Surrogate-model predictions

ML-estimated r2SCAN+rVV10 run on film of Li(100) on GaAsO4(01-12) (remark: this method failed a lab check: work of separation) finished: work of separation (WoS) = 2.76 J m-2
ML-estimated r2SCAN+rVV10 run on film of RuB2(100) on FeB(001) finished: work of separation (WoS) = 3.43 J m-2
ML-estimated r2SCAN+rVV10 run on film of Tm(0001) on ZrNi3(10-10) finished: work of separation (WoS) = 3.94 J m-2
ML-estimated r2SCAN+rVV10 run on film of Nb5Si3(100) on TiSi(210) finished: work of separation (WoS) = 3.57 J m-2
ML-estimated r2SCAN+rVV10 run on film of Nb3Sn(100) on Zr3Si(100) finished: work of separation (WoS) = 4.12 J m-2
ML-estimated r2SCAN+rVV10 run on film of Ba2Bi2O5(100) on Cu3PSe4(010) finished: work of separation (WoS) = 0.55 J m-2
ML-estimated r2SCAN+rVV10 run on film of Mo2C(010) on Cr2O3(01-12) (remark: this method failed a lab check: work of separation) finished: work of separation (WoS) = 2.8 J m-2
ML-estimated r2SCAN+rVV10 run on Pnma Sr3SiO(100) on Fm-3m Cs2ZrCl6(110) finished: work of separation (WoS) = 0.43 J m-2
ML-estimated r2SCAN+rVV10 run on Pm-3m HfIr3(111) on R-3c Fe2O3(01-12) (remark: this method failed a lab check: work of separation) finished: work of separation (WoS) = 2.51 J m-2
ML-estimated r2SCAN+rVV10 run on film of Fe3Al(111) on Cr(110) finished: work of separation (WoS) = 4.01 J m-2
ML-estimated r2SCAN+rVV10 run on R-3m PtCoO2(0001) on Pm-3m YB6(111) finished: work of separation (WoS) = 5.17 J m-2
ML-estimated r2SCAN+rVV10 run on film of TbPO4(110) on YPO4(110) finished: work of separation (WoS) = 1.28 J m-2
ML-estimated r2SCAN+rVV10 run on interface between TiAl(101) and V-terminated aluminium diboride-structured VB2(0001) (remark: this method has passed no lab check, and failed one on pairs that react) finished: interfacial cleavage energy = 4.55 J m-2
ML-estimated r2SCAN+rVV10 run on film of RuAl(100) on CdSnAs2(110) (remark: this method failed a lab check: work of separation) finished: work of separation (WoS) = 3.64 J m-2
ML-estimated r2SCAN+rVV10 run on film of TiAl(001) on Y5Ge3(10-10) finished: work of separation (WoS) = 3.3 J m-2
ML-estimated r2SCAN+rVV10 run on Cmcm TiSi2(010) on Pm-3n V3Sn(111) finished: work of separation (WoS) = 3.94 J m-2